Estimates for ideal, clean interfaces

estimated r2SCAN+rVV10 gives Pt3Si(110) on a titanium hydride (101) substrate a work of separation of 3.07 J/m^2.

estimated r2SCAN+rVV10 predicts that MnPd(110) on a Ta4AlC3(0001) substrate has a work of separation of 4.09 J/m^2.

estimated r2SCAN+rVV10 predicts that Pd3Te2(010) on a titanium cobalt antimonide (110) substrate (remark: this method failed a lab check: work of separation) has a work of separation of 2.12 J/m^2.

estimated r2SCAN+rVV10 gives neodymium monotelluride (100) on a lead selenide (110) substrate (remark: this method failed a lab check: work of separation) a work of separation of 0.76 J/m^2.

estimated r2SCAN+rVV10 predicts that Pm-3m BaZrO3(100) on R-3c CaCO3(10-14) has a work of separation of 0.91 J/m^2.

estimated r2SCAN+rVV10 gives LuPd(100) on an InGaO3(10-12) substrate (remark: this method failed a lab check: work of separation) a work of separation of 4.48 J/m^2.

estimated r2SCAN+rVV10 gives molybdenum(100) on a hafnium dihydride (101) substrate a work of separation of 3.58 J/m^2.

estimated r2SCAN+rVV10 gives MgAu(100) on a Zr5Al3C(10-10) substrate a work of separation of 2.95 J/m^2.

estimated r2SCAN+rVV10 predicts that Fm-3m CaF2(110) on Pna21 CdP2(110) has a work of separation of 0.53 J/m^2.

estimated r2SCAN+rVV10 predicts that P63/mcm Zr5Al3C(0001) on R-3m RbErS2(0001) (remark: this method failed a lab check: work of separation) has a work of separation of 0.9 J/m^2.

estimated r2SCAN+rVV10 gives tantalum nitride (10-10) [P-6m2] on a tetragonal germanium dioxide (100) substrate (remark: this method failed a lab check: work of separation) a work of separation of 1.24 J/m^2.

estimated r2SCAN+rVV10 gives pentaniobium trisilicide (101) on a nickel(II) sulfide (10-11) substrate a work of separation of 3.79 J/m^2.